These calculated values have been blurred a little, so none is exact

m-hafnium oxide, Hf-site Ti complexed with interstitial F (Ti_{Hf}–F_{i}) | approximate HSE (remark: Ti_Hf–F_i can rearrange into a lower defect; F_i can rearrange into a lower defect) | association energy ((Ti_{Hf}–F_{i})[2-] formed from Ti_{Hf}[1-] + F_{i}[1-], positive = bound) 0.06 eV